# Surrogate-model predictions for possibly hypothetical materials

C10H8Cl4Cu2Pt8 (space group P21/c) by ML-HSE06 → estimated direct gap E_g,dir with spin-orbit coupling included 1.53 eV